| Formula | Symmetry | Case | Functional | Result |
|---|---|---|---|---|
| Sc12Ge3Te4S8 | P3 | at 300 K | ML-r2SCAN+rVV10 | median group velocity of heat-carrying phonons 2.62 km/s |
| Co3CrSc2 | #194 | - | ML-r²SCAN | speed of sound (longitudinal) 5.10 km/s |
| CuAg3O2 (0001) | #166 | from the bulk band edges | ML-r²SCAN | EA 4.82 eV |
| Ti(0001) [P63/mmc] with a VB2(10-11) [P6/mmm] overlayer | - | - | ML-r2SCAN+rVV10 | contact potential difference -0.02 eV |